Estimated by a model fitted to DFT

{"formula": "monoclinic HfO2", "case": "substitutional tantalum on the hafnium sublattice paired with interstitial carbon", "xc": "surrogate HSE06", "remark": "shallow levels aren't counted", "position of the +1/-1 level above the VBM [eV]": 3.22}
{"formula": "α-Al2O3", "case": "V_Al defect paired with an extra K atom between lattice sites at nearest-neighbour distance", "xc": "surrogate HSE06", "remark": "shallow levels aren't counted", "+1/0 thermodynamic level (from VBM) [eV]": 0.98}